# Approximate values from a learned model for materials that may not exist

[ML-r2SCAN meta-GGA] NpPt8 (space group I4/mmm), neutral missing Pt atom: change of the net moment by a vacancy = 0.022 μB
[ML-r2SCAN meta-GGA] C3NNb6 (space group R3), neutral missing N atom: change of the net moment by a vacancy = -0.004 μB
[ML-r2SCAN meta-GGA] BiSrTe2 (space group I4/mcm), neutral missing Sr atom: change of the net moment by a vacancy = -0.006 μB
[ML-r2SCAN+rVV10] Ge2Li9Rb3Se2Tb6Te17 (space group Pm), neutral missing Te atom (remark: 4f moments left out): change of the net moment by a vacancy = -0.001 μB